# Output of a DFT surrogate for known or invented materials (not first-principles results)

Compound & Space group & Theory & Hole effective mass m$_p$* [m₀] \\
\hline
ScTa2MnVIrO12 & P42nm & ML-r2SCAN+U & 3 \\